ML-r2SCAN+rVV10 with HSE06 band edges gives Ti(0001) (P6_3/mmc) on a KAgO(110) (I4/mmm) substrate, coincidence cell 2 (remark: this method failed a lab check) an electron barrier of 0.6 eV.
ML-r2SCAN+rVV10 with HSE06 band edges predicts that P63/mmc Ti2InN(0001) on Fm-3m CaF2(111) (remark: this method failed a lab check) has an electron barrier of 2.3 eV.
ML-r2SCAN+rVV10 with HSE06 band edges predicts that TaSb2(20-1) (C2/m) on a LiF(100) (Fm-3m) substrate, coincidence cell 2 (remark: this method failed a lab check) has an electron barrier of 5.6 eV.
ML-r2SCAN+rVV10 with HSE06 band edges gives HoRh(100) (Pm-3m) on a C(100) (Fd-3m) substrate, coincidence cell 2 (remark: this method failed a lab check; 4f levels left out) an electron barrier of 4.3 eV.